Surrogate-model predictions

compound & method & remark & effective work function [eV] \\
\hline
crystalline Cr3Al on amorphous Al2O3 & ML-r2SCAN & a learned potential made the glass; this method failed a lab check & 4.11 \\
crystalline TaWN$_{2}$ on an Al$_{2}$O$_{3}$ substrate & ML-r2SCAN & a learned potential made the glass; this method failed a lab check & 4.83 \\